Machine-learning estimates, not calculations

3C-silicon carbide [F-43m], vacancy-mediated tin diffusion on the silicon sublattice, neutral charge state
functional: surrogate HSE06
migration barrier: 6.03 eV